Surrogate-model predictions

## alpha-aluminium oxide (space group R-3c), (Mo_Al–Cu_i) defect complex
estimated HSE results
binding energy (positive if they attract) (Mo_Al(+1) + Cu_i(+2) → Mo_Al–Cu_i(+3)): -0.43 eV

## wurtzite zinc(II) oxide (space group P6_3mc), (Ge_Zn–V_O) defect complex
ML-estimated HSE results
binding energy (positive if they attract) (between neutral defects): 0.21 eV

## beta-gallia (space group C2/m), (C_O–Cu_Ga) defect complex
ML-HSE results
binding energy (positive if they attract) (C_O(+4) + Cu_Ga(-1) → C_O–Cu_Ga(+3)): 3.86 eV

## HfZrO4 (space group Pc), Ga on Hf's site next to Lu on Zr's site, an ordered alloy
estimated HSE results
binding energy (positive if they attract) (Fermi level at mid-gap): -0.05 eV

## monoclinic zirconium oxide (space group P2_1/c), (N_O–Ni_i) defect complex
ML-HSE results
binding energy (positive if they attract) (N_O(-1) + Ni_i(0) → N_O–Ni_i(-1)): 0.39 eV

## hexagonal La2O3 (space group P-3m1), N on O's site next to Zn on La's site
ML-estimated HSE results
binding energy (positive if they attract) (Fermi level at the conduction band's bottom): -0.13 eV

## CuAu-I ordered InGaAs2 (space group P-4m2), Lu on Ga's site next to Lu on In's site, an ordered alloy
surrogate HSE results
binding energy (positive if they attract) (Fermi level at mid-gap): -0.01 eV

## ferroelectric orthorhombic hafnium dioxide, (Be_Hf–O_i) defect complex
ML-predicted HSE results
binding energy (positive if they attract) (Be_Hf(+1) + O_i(0) → Be_Hf–O_i(+1)): 2.06 eV